ML-r2SCAN meta-GGA gives Na2SnIr2S6 (space group C2/m) an electronic permittivity of 7.47. ML-r2SCAN meta-GGA gives LiLaSe2 (space group P21/c) an electronic permittivity of 6.52. ML-r2SCAN meta-GGA gives orthorhombic ordered AlInTe1.5S1.5 (space group I212121) an electronic permittivity of 6.55. ML-r2SCAN+U and HSE06 predicts that orthorhombic nickel zirconium tin oxide (NiZrSnO6) (space group P21212) has an electronic permittivity of 6.30. ML-r2SCAN meta-GGA predicts that trigonal Fr3GeS3 (space group P3m1) has an electronic permittivity by r2SCAN of 3.84. ML-r2SCAN meta-GGA gives monoclinic sodium cerium bismuth oxide (Na2CeBiO6) (space group P21/c) an electronic permittivity of 5.06. ML-r2SCAN meta-GGA gives monoclinic SiSe2O8 (space group C2/c) an electronic permittivity by r2SCAN of 2.70. ML-HSE06 hybrid DFT gives monoclinic VZrTeClO6 (space group Cc) an electronic permittivity of 4.03. ML-r2SCAN meta-GGA gives Y3Fe2O5F5 (space group P21/c) an electronic permittivity by r2SCAN of 3.87. ML-r2SCAN+U and HSE06 gives AgNiFeSnO5 (space group Cmc21) an electronic permittivity of 4.61. ML-r2SCAN meta-GGA predicts that anti-Ruddlesden-Popper Bi2Ba4O has an electronic permittivity of 8.9. ML-r2SCANh gives triclinic NaCaZrO4H (space group P-1) an electronic permittivity of 3.15. ML-r2SCAN meta-GGA predicts that orthorhombic gadolinium aluminum indium nitride (GdAl2InN4) (space group Pna21) has an electronic permittivity by r2SCAN of 5.63. ML-r2SCAN meta-GGA gives orthorhombic ordered Zr2Si0.4Ge0.6O6 (space group Pbcn) an electronic permittivity of 4.44. ML-HSE06 hybrid DFT predicts that trigonal silver scandium hafnium telluride (Ag2Sc2HfTe6) (space group P-31m) has an electronic permittivity of 11.7. ML-HSE06 hybrid DFT predicts that monoclinic Ca2K3BSe5 (space group C2) has an electronic permittivity of 3.95.